Surrogate-model predictions

When a Mo–Cl defect pair ($\mathrm{Mo_{Ga}}$–$\mathrm{Cl_{i}}$) in wurtzite GaN is calculated with surrogate HSE06 hybrid DFT, the complex binding energy (neutral defects, isolated defects minus complex) is 1.38 eV.